Properties predicted by machine learning

- amorphous Ge63Si12Se25: ML-r2SCAN+rVV10 (remark: a learned potential made the glass) Young's modulus of elasticity 62 GPa
- a-Co-Fe-B (14 at.% Fe and 9 at.% B, balance Co): ML-DFT-r2SCAN (remark: a learned potential made the glass; the modulus is about 15% above a fully relaxed glass's) Young's modulus of elasticity 159 GPa